Surrogate-model predictions

2H-molybdenum disulphide [P63/mmc], nearest-neighbor Se(S)–Zr(Mo) pair / ML-HSE06 hybrid DFT / binding energy (energy released on pairing) for neutral defects: -0.06 eV
4H-silicon carbide, nearest-neighbor As(C)–V(C) pair / surrogate HSE06 hybrid DFT / binding energy (energy released on pairing) for As(C)[+] + V(C)[2+] -> (As(C)-V(C))[3+]: -0.2 eV
diamond cubic Si [Fd-3m], N on Si's site next to interstitial Fe / surrogate HSE06 hybrid DFT (remark: shallow levels aren't counted) / acceptor ionization energy (0/-): 1.1 eV
ordered Hf0.5Zr0.5O2 [Pc], nearest-neighbor Ga(Hf)–Sc(Hf) pair, an ordered alloy / ML-HSE06 hybrid DFT (remark: shallow levels aren't counted) / (2-/4-) CTL above the VBM: 5.41 eV
o-hafnia [Pca21], nearest-neighbor Te(O)–Li(i) pair / ML-predicted HSE06 hybrid DFT / binding energy (energy released on pairing) for Fermi energy at the conduction band edge: 0.71 eV
bixbyite indium(III) oxide [Ia-3], nearest-neighbor Be(In)–Co(i) pair / surrogate HSE06 hybrid DFT / binding energy (energy released on pairing) for Be(In)[0] + Co(i)[2+] -> (Be(In)-Co(i))[2+]: 1.96 eV
theta-aluminum oxide, nearest-neighbor I(O)–Li(Al) pair / ML-estimated HSE06 hybrid DFT (remark: shallow levels aren't counted) / (+/0) CTL above the VBM: 1.62 eV
rutile SnO2 [P42/mnm], interstitial Fe next to interstitial Li / ML-predicted HSE06 hybrid DFT / binding energy (energy released on pairing) for neutral defects: 0.23 eV
zinc-blende ZnS [F-43m], interstitial vanadium diffusion, doubly positive / ML-HSE06 hybrid DFT / migration barrier: 1.3 eV
MgO (magnesia), nearest-neighbor S(O)–Sr(Mg) pair / ML-HSE06 hybrid DFT / binding energy (energy released on pairing) for neutral defects: 0.03 eV
cubic Y2O3 [Ia-3], interstitial Co next to interstitial H / ML-estimated HSE06 hybrid DFT / binding energy (energy released on pairing) for Co(i)[2+] + H(i)[+] -> (Co(i)-H(i))[3+]: -0.51 eV
AlN (aluminum nitride), nearest-neighbor O(N)–Ta(Al) pair / ML-predicted HSE06 hybrid DFT (remark: shallow levels aren't counted) / acceptor ionization energy (0/-): 4.67 eV
hafnon (hafnium orthosilicate), nearest-neighbor Hf(O)–Na(i) pair / estimated HSE06 hybrid DFT / binding energy (energy released on pairing) for Hf(O)[4+] + Na(i)[+] -> (Hf(O)-Na(i))[5+]: -0.62 eV
tetragonal STO [I4/mcm], nearest-neighbor Si(O)–Te(O) pair / estimated HSE06 hybrid DFT / binding energy (energy released on pairing) for neutral defects: 0.65 eV
β-gallium(III) oxide, nearest-neighbor Cl(i)–Cr(i) pair / surrogate HSE06 hybrid DFT / binding energy (energy released on pairing) for Cl(i)[-] + Cr(i)[+] -> (Cl(i)-Cr(i))[0]: 0.95 eV
InGaZnO4 (IGZO) [P2/m], nearest-neighbor Fe(Ga)–Sn(Ga) pair, an ordered alloy / ML-predicted HSE06 hybrid DFT (remark: shallow levels aren't counted) / (+/0) CTL above the VBM: 2.34 eV
zinc-blende Si0.5Ge0.5, nearest-neighbor Bi(Si)–Sc(Si) pair, an ordered alloy / ML-predicted HSE06 hybrid DFT / binding energy (energy released on pairing) for Fermi energy at the valence band edge: 0.24 eV
zinc-blende boron arsenide [F-43m], B-vacancy-assisted migration of B-site Y, triply positive / ML-estimated HSE06 hybrid DFT / migration barrier: 3.98 eV
GaN (gallium(III) nitride), nearest-neighbor Hf(Ga)–Li(Ga) pair / ML-estimated HSE06 hybrid DFT / binding energy (energy released on pairing) for Hf(Ga)[+] + Li(Ga)[0] -> (Hf(Ga)-Li(Ga))[+]: 0.29 eV
CdTe [F-43m], S migration by the vacancy mechanism, zinc-blende, on Te's site, paired with a vacancy of Te, charge +2 / ML-r2SCAN meta-GGA / migration barrier: 1.12 eV
tetragonal stannous oxide, nearest-neighbor Al(Sn)–La(Sn) pair / ML-estimated HSE06 hybrid DFT (remark: shallow levels aren't counted) / (2+/0) CTL above the VBM: 0.07 eV
hexagonal lanthana, nearest-neighbor Sr(La)–Cr(i) pair / ML-HSE06 hybrid DFT (remark: shallow levels aren't counted) / (2-/3-) CTL above the VBM: 5.25 eV
hexagonal boron nitride, nearest-neighbor C(B)–P(B) pair / ML-predicted HSE06 hybrid DFT / binding energy (energy released on pairing) for C(B)[+] + P(B)[0] -> (C(B)-P(B))[+]: 0.7 eV
ordered zinc-blende In0.5Ga0.5As [P-4m2], interstitial W diffusion, net charge 0 / ML-predicted r2SCAN meta-GGA / migration barrier: 0.81 eV
GaP (gallium(III) phosphide), nearest-neighbor Mg(Ga)–Se(P) pair / estimated HSE06 hybrid DFT / binding energy (energy released on pairing) for Mg(Ga)[-] + Se(P)[+] -> (Mg(Ga)-Se(P))[0]: 0.67 eV
diamond-cubic Ge [Fd-3m], Al on Ge's site next to F on Ge's site / ML-estimated HSE06 hybrid DFT (remark: shallow levels aren't counted) / acceptor ionization energy (0/-): 0.69 eV
baddeleyite (zirconium dioxide), nearest-neighbor Ba(Zr)–Mg(Zr) pair / surrogate HSE06 hybrid DFT / binding energy (energy released on pairing) for Ba(Zr)[0] + Mg(Zr)[2-] -> (Ba(Zr)-Mg(Zr))[2-]: 1.54 eV
C (carbon) [Fd-3m], nearest-neighbor Se(C)–C(i) pair / ML-estimated HSE06 hybrid DFT (remark: shallow levels aren't counted) / acceptor ionization energy (0/-): 4.59 eV
ZnO (zinc(II) oxide), nearest-neighbor Ga(Zn)–Sn(Zn) pair / ML-estimated HSE06 hybrid DFT (remark: shallow levels aren't counted) / (3+/2+) CTL above the VBM: 1.96 eV
orthorhombic yttrium trifluoride [Pnma], interstitial Co diffusion, net charge 0 / ML-estimated HSE06 hybrid DFT / migration barrier: 0.75 eV
rutile TiO2 [P42/mnm], As on O's site next to interstitial C / ML-HSE06 hybrid DFT / binding energy (energy released on pairing) for As(O)[+] + C(i)[4+] -> (As(O)-C(i))[5+]: 0.49 eV
α-quartz silicon dioxide [P3221], nearest-neighbor Sr(Si)–F(i) pair / surrogate HSE06 hybrid DFT / binding energy (energy released on pairing) for Sr(Si)[2-] + F(i)[-] -> (Sr(Si)-F(i))[3-]: -0.62 eV